Estimated by a model fitted to DFT

{"compound": "beta-Ga2O3", "space_group": "C2/m", "system": "Mo on Ga's site next to interstitial O", "method": "ML-HSE06", "binding energy (positive if they attract) (Mo_Ga(0) + O_i(0) → Mo_Ga–O_i(0)) [eV]": 1.49}
{"compound": "InGaZnO4", "space_group": "P2/m", "system": "Cd substituting for Ga next to substitutional K on the In sublattice, an ordered alloy", "method": "estimated HSE06", "binding energy of the neutral pair [eV]": 0.34}
{"compound": "monoclinic HfO2", "system": "interstitial N directly beside the Sn-on-Hf substitution", "method": "surrogate HSE06", "remark": "shallow levels aren't counted", "ε(-1/-3) referenced to the valence band edge [eV]": 3.67}
{"compound": "rutile GeO2", "space_group": "P42/mnm", "system": "Ga_Ge-Ga_Ge complex", "method": "estimated HSE06", "remark": "shallow levels aren't counted", "location of ε(0/-1) above the valence band edge [eV]": 0.66}